Surrogate-model predictions

## P213 CoSi(110) on C2 Ni5Ge3(100)
ML-r2SCAN+rVV10 results
ideal work of separation: 3.6 J/m^2

## Ru(0001)/scheelite-structured CaMoO4(112)
ML-r2SCAN+rVV10 results
remark: this method failed a lab check: a work of adhesion's change between two substrates
ideal work of separation: 1 J/m^2

## hexagonal HfB2(0001) on orthorhombic RuGa2(010)
ML-r2SCAN+rVV10 results
remark: this method failed a lab check: work of separation
ideal work of separation: 4.3 J/m^2

## hexagonal YbSi2(11-20) on cubic GaAs(111)B
ML-r2SCAN+rVV10 results
remark: this method failed a lab check: work of separation
ideal work of separation: 1.6 J/m^2

## hexagonal Tc(10-10) on orthorhombic ScGe(111)
ML-r2SCAN+rVV10 results
ideal work of separation: 3.4 J/m^2

## Pm-3m TbHg(110) on C2/m TiO(001)
ML-r2SCAN+rVV10 results
ideal work of separation: 2.5 J/m^2

## orthorhombic SrRuO3(010) on tetragonal LaSF(001)
ML-r2SCAN+rVV10 results
remark: this method failed a lab check: work of separation
ideal work of separation: 2.1 J/m^2

## hexagonal ThIr5(11-21) on hexagonal Hf2S(0001)
ML-r2SCAN+rVV10 results
ideal work of separation: 5.4 J/m^2

## tetragonal YB4(001) on cubic SrO(100)
ML-r2SCAN+rVV10 results
remark: this method failed a lab check: work of separation
ideal work of separation: 2.7 J/m^2

## hexagonal Tc(10-10) on cubic GeTe(100)
ML-r2SCAN+rVV10 results
remark: this method failed a lab check: work of separation
ideal work of separation: 2.6 J/m^2

## cubic Mo3Ga(100) on cubic ScN(100)
ML-r2SCAN+rVV10 results
remark: this method failed a lab check: work of separation
ideal work of separation: 2.1 J/m^2

## hexagonal ScB2(11-20) on cubic Ra(110)
ML-r2SCAN+rVV10 results
ideal work of separation: 1.6 J/m^2

## R-3c Al2O3(0001) on P-3m1 Mg3Sb2(0001)
ML-r2SCAN+rVV10 results
ideal work of separation: 2.5 J/m^2

## cubic Fe4N(100) on tetragonal CuPN2(110)
ML-r2SCAN+rVV10 results
remark: this method failed a lab check: work of separation
ideal work of separation: 3.3 J/m^2

## cubic Pd(100) on orthorhombic AuSn4(001)
ML-r2SCAN+rVV10 results
ideal work of separation: 3.3 J/m^2

## Sb(0001)/C40-structured VSi2(0001)
ML-r2SCAN+rVV10 results
remark: this method has passed no lab check, and failed one on pairs that react
ideal work of separation: 1.2 J/m^2

## hexagonal Nb2GaC(0001) on hexagonal Tb(10-10)
ML-r2SCAN+rVV10 results
ideal work of separation: 3.2 J/m^2

## monoclinic Pd7Se2(10-1) on hexagonal Pt2B(0001)
ML-r2SCAN+rVV10 results
ideal work of separation: 3 J/m^2

## Fddd TiSi2(111) on Fm-3m ErSb(100)
ML-r2SCAN+rVV10 results
ideal work of separation: 1.2 J/m^2

## I4/mmm TiAl3(101) on Pm-3m TmMg(110)
ML-r2SCAN+rVV10 results
ideal work of separation: 2.6 J/m^2

## I4/mmm La2BiO2(101) on Fm-3m NbC(100)
ML-r2SCAN+rVV10 results
ideal work of separation: 1.1 J/m^2

## cubic CoSb3(110) on cubic ThNiSn(110)
ML-r2SCAN+rVV10 results
ideal work of separation: 2.3 J/m^2

## tetragonal BaTiO3(100) on tetragonal Cu2HgGeS4(001)
ML-r2SCAN+rVV10 results
ideal work of separation: 0.9 J/m^2

## orthorhombic CdUO4(010) on cubic Bi12SiO20(100)
ML-r2SCAN+rVV10 results
ideal work of separation: 0.6 J/m^2